Y6TeBa5 (C2/m), (131) surface
functional: ML-r2SCAN
work function: 2.6 eV

magnesium diboride (No. 141), (105) surface plane
functional: ML-r²SCAN+rVV10
work function: 3.7 eV

Nd2Os3B5 (C2), (100) surface
functional: ML-r2SCAN
work function: 2.9 eV

Sc$_{2}$NiGe$_{2}$ (No. 127), (100) surface plane
functional: ML-r2SCAN
work function: 4.1 eV

La3Bi2O (P-3m1), (10-12) surface
functional: ML-PBEsol
work function: 3.1 eV

CrSn$_{6}$Bi$_{2}$Au$_{4}$S$_{12}$ (No. 166), (10-14) surface plane
functional: ML-r²SCAN+rVV10
work function: 4.7 eV

Hf4C2PS (P-6m2), (20-21) surface
functional: ML-r²SCAN+D4
work function: 3.6 eV

HfZr2Ge (P42/n), (310) surface
functional: ML-r2SCAN
work function: 3.6 eV